| formula | symmetry | case | method | remark | result |
|---|---|---|---|---|---|
| Ho2RhGeSi | C2/m, No. 12 | - | ML-r2SCAN meta-GGA | - | bulk elastic modulus 111 GPa |
| CuAsS | Pnma, No. 62 | V_Cu (q = 0) defect, at the Cu-rich extreme | ML-r2SCAN meta-GGA | - | defect formation enthalpy ΔH_f 0.4 eV |
| La4CoGe2 | P21/m | (001) surface | ML-r2SCAN meta-GGA | - | work function 2.4 eV |
| Lu2ZrO5 | Cmcm | Cl on O's site | ML-HSE06 hybrid DFT | further charges may be stable | (+/0) CTL above the VBM 4.7 eV |
| Se16H14N2O10 | P-1 | - | ML-HSE06 hybrid DFT | - | predicted bandgap 2.5 eV |
| (111) Ag2Ti5O11 surface | C2/m, No. 12 | - | ML-r2SCAN+U+rVV10 | - | specific surface energy 0.9 J m-2 |
| (111) Zr7NbN8 surface | Fm-3m, No. 225 | - | ML-r2SCAN meta-GGA | - | specific surface energy 2.6 J m-2 |
| BaNiF6(10-10) (R-3m)/Mg3NF3(100) (Pm-3m) | - | - | ML-r2SCAN+rVV10 with HSE06 band edges | - | VBO (BaNiF6 relative to Mg3NF3) -2.7 eV |